Machine-learning estimates, not calculations

According to ML-estimated r2SCAN+rVV10, Fm-3m ScSb(100) on I4/mcm Hf2Si(211) has a work of separation of 1.94 J/m2.